Machine-learning estimates, not calculations

4H-SiC, K_{C}–P_{Si} / ML-predicted hybrid DFT (HSE06) / complex binding energy for neutral defects (positive if bound): 3.53 eV
HfO2 (Pca21), W on Hf's site next to Y on Hf's site / estimated hybrid DFT (HSE06) / complex binding energy for W_{Hf}^3- + Y_{Hf}^- → (W_{Hf}-Y_{Hf})^4- (positive if bound): -0.26 eV
GaN, Cl_{i}–Fe_{i} / ML-estimated hybrid DFT (HSE06) / complex binding energy for Fermi energy at mid-gap (positive if bound): 0.07 eV